Predictions of a model fitted to DFT:

| Compound | Space group | System | Theory | Remark | Result |
|---|---|---|---|---|---|
| ReSrN3 | C2/c | Sr_N center | ML-DD-RSH-CAM | further charges may be stable | transition level ε(+1/0) measured from the VBM 2.6 eV |
| NiSnP2O8 | P2_1/m | - | ML-r2SCAN+U+rVV10 | - | shear modulus 52 GPa |
| a-Si–Al–Mg–O (16.7 at.% Si, 11.6 at.% Al, 10.5 at.% Mg and 61.2 at.% O) | - | - | ML-r2SCAN+rVV10 | a learned potential made the glass | density 2.7 g cm⁻³ |
| Tl(0001) on top of rock salt-structured CaO(001) | - | - | ML-r2SCAN+rVV10 with HSE06 band edges | - | electron barrier height 2.7 eV |
| InAuF5 | Immm | - | ML-r2SCAN+U and HSE06 | - | high-frequency dielectric constant 2.6 |
| MgSiAsP | Cc | Al_Mg center | ML-r2SCAN with HSE06 band edges | further charges may be stable | transition level ε(+1/0) measured from the VBM 1.8 eV |
| C26H18Cl2N2Pd | P-1 | - | ML-r2SCAN+rVV10 | - | hole effective mass 14 m_0 |
| Sr2ZnFeO6 | Fm-3m | - | ML-r2SCAN+U | without LO-TO splitting | top zone-centre optical mode 662 cm-1 |
| Ba3CN3 | P2_1/c | - | ML-HSEsol | - | predicted band gap 0.7 eV |
| Mg2CdSi3Ag6S12 | Pm | - | ML-r2SCANh | - | predicted band gap 2.6 eV |
| Mg3Sb2 | P-3m1 | Co on Mg's site | ML-r2SCAN+rVV10 with HSE06 band edges | further charges may be stable | transition level ε(0/−1) measured from the VBM 0.4 eV |
| Cu9GaAl2 | P4/mmm | Ga and Al on each other's sites, charge: 0 | ML-r2SCAN meta-GGA | - | energy required to interchange two atoms on nearby lattice sites 0.0 eV |
| amorphous Al59Si33Ta8 oxide | - | - | ML-HSE06 hybrid DFT | a learned potential made the glass | predicted band gap (tail states included) 5.3 eV |
| RbCaF3(100)/ZnTe(110) heterojunction | - | - | ML-r2SCAN+rVV10 with HSE06 band edges | - | VBO (film relative to the substrate) -4.4 eV |
| Rb2K3CsO3 | P2_1/c | - | ML-r2SCAN meta-GGA | - | hole effective mass 8 m_0 |
| BeAs | Pbca | Si on As's site | ML-HSE06 hybrid DFT | further charges may be stable | transition level ε(0/−1) measured from the VBM 0.0 eV |